Values estimated by a neural network for known or invented materials

ML-r2SCAN+rVV10 with HSE06 band edges run on Nb(110)/Ta₂O₅(111) (B-type pentoxide structure) interface finished: electron barrier height = 0.66 eV
ML-HSE run on GaHfO3Br (space group C2/m) finished: estimated E_g = 5.14 eV
ML-r²SCAN run on Mo₂B on AlSb(001) finished: interface energy E_int = 1.49 J/m2
ML-r²SCAN run on CoGa on CdS(0001) finished: interface energy E_int = 0.63 J/m2
ML-r2SCAN+rVV10 run on YSGG garnet finished: shear modulus G = 84 GPa
ML-HSE run on Th2N2Te (space group I4/mmm) finished: estimated E_g = 2.34 eV
ML-r2SCAN+rVV10 with HSE06 band edges run on Al(001)/BiOCl(001) (matlockite structure) interface finished: electron barrier height = 0.01 eV
ML-r²SCAN run on Tb₃MgTiAl₁₂Cd₂ (space group P4/nmm) finished: shear modulus G = 53 GPa
ML-HSE run on Li5Ga4SnBi10 (space group P1) finished: estimated E_g = 0.00 eV
ML-r²SCAN run on AuAlSeS (space group I212121), (102) surface finished: E_surf = 0.40 J/m2
ML-r2SCAN+rVV10 with HSE06 band edges run on 1L MoSSe (S side down) in contact with Ta₂Se (remark: this method failed a lab check) finished: electron barrier height = 0.12 eV
ML-r²SCAN run on Tl-Y compound TlY (space group P4/mmm), (001) slab finished: O adsorption energy (r2SCAN) = -3.07 eV